Within ML-r2SCAN, a Ta₂MoN₃(202̄1) slab in P6̄2m, no. 189 is found to have a surface energy of 2.6 J/m2.

Within ML-r2SCAN, the (001) surface of Hf4ZrNb4Pb2C8 in P-42m is found to have a WF of 4.5 eV.

Within ML-r2SCAN+rVV10, amorphous Ta91Ti6Nb3 oxynitride with 17% N (remark: a learned potential made the glass) is found to have a tensile modulus of 112 GPa.

RbKPoSe₄ in Cm, no. 8 was studied in ML-HSE06, where its estimated band-gap energy equals 1.4 eV.

Within ML-r2SCAN+rVV10 with HSE06 band edges, hexagonal Zr₃Al₃C₅(0001) on tetragonal Bi₂O₂Te(103) (remark: this method failed a lab check) is found to have an n-type SBH of -0.5 eV.

LiMn₂As in P4̄m2, no. 115 was studied in ML-r2SCAN, where its modulus of rigidity (G) equals 34 GPa.

a GaN channel with an a-Ho₀.₆Al₀.₄O₁.₅ dielectric was studied in ML-r2SCAN with hybrid band edges (remark: a learned potential made the glass; this method failed a lab check; 4f levels left out), where its ΔEc (barrier for electrons) equals 1.8 eV.

Within ML-r2SCAN, Pt₄Ag₄Ga in P3̄m1, no. 164 is found to have an ωp of 6.3 eV.